Rough figures, taken from calculations and perturbed at random.

Based on approximate HSE06, the segregation energy (from the interior of Si0.5Ge0.5) for the Si0.5Ge0.5/Si(001) heterojunction with Mg on an interfacial Ge or Si site (1.69×10¹⁴ per cm²) (remark: the alloy is an ordered stand-in) is estimated at about 0.10 eV.
The binding energy (positive if they attract) (Si_In(+1) + Si_In(+1) → Si_In–Si_In(+2)) that approximate HSE06 assigns to the Si-Si pair (Si_In–Si_In) in CuAu-type In0.5Ga0.5As (an ordered alloy) is -0.3 eV.
Using approximate HSE06, we find that the transition level below conduction band (-1/-2) for the Zn-Zn pair (Zn_Ga–Zn_Ga) in zinc-blende gallium phosphide (F-43m, no. 216) is 1.3 eV.
The approximate r2SCAN result for the lowest energy found relative to the nearest pair (charge 0, 3.61 Å apart) of the Be-O pair (Be_Si–O_C) in 4H-silicon carbide (P63mc, no. 186) is 2.07 eV.
Question: For the Zr-Li pair (Zr_Hf–Li_i) in monoclinic hafnium oxide (P21/c, no. 14), what is the binding energy (positive if they attract) (Fermi level at mid-gap) in approximate HSE06? Answer: 0.5 eV.
Question: For the Si0.75Ge0.25/Si(001) heterojunction with Pb on an interfacial Ge or Si site (0.84×10¹⁴ per cm²) (remark: the alloy is an ordered stand-in), what is the shift of the band offsets (Si0.75Ge0.25 less Si) in approximate r2SCAN? Answer: about 0.0 eV.
Question: For the Ge-on-Si(111) heterointerface, what is the conduction band offset (Ge less Si) in approximate HSE06? Answer: 0.55 eV.
What does approximate HSE06 give for the binding energy (positive if they attract) (Cl_O(+1) + N_O(+5) → Cl_O–N_O(+6)) of the Cl-N pair (Cl_O–N_O) in monoclinic zirconia (P21/c, no. 14) (remark: Cl_O–N_O(+6) may not be converged)? 0.1 eV.
We report the approximate HSE06 metastable transition level below conduction band (0/-1) for an O self-interstitial (O_i) in corundum (alumina) as about 3.49 eV.
The segregation energy (from the interior of Si) for Tl in place of Ge or Si at the interface of Ge on Si(110) (1.59×10¹⁴ per cm²), according to approximate r2SCAN, is about -0.29 eV.
At the approximate HSE06 level, the conduction band offset (Si0.75Ge0.25 less Si) for the interface of Si0.75Ge0.25 on Si(110) (remark: the alloy is an ordered stand-in) is about -0.17 eV.
In approximate HSE06, the transition level above valence band (+2/0) associated with interstitial H next to interstitial H in 4H-SiC (P63mc) is 0.95 eV.
Note on the Ir host with Si solute at T = 550 K: segregation energy at the deepest site with approximate r2SCAN is -1.6 eV.
Density functional theory with approximate r2SCAN puts the segregation energy (from the interior of Si0.5Ge0.5) for Br as an interstitial at the interface of Si0.5Ge0.5 on Ge(001) (0.78×10¹⁴ per cm²) (remark: the alloy is an ordered stand-in) at about 0.07 eV.
Note that the approximate HSE06 segregation energy (from the interior of GaAs) for interstitial fluorine at the interface of GaAs grown on (110)-oriented germanium (1.46×10¹⁴ per cm²) is -0.15 eV.
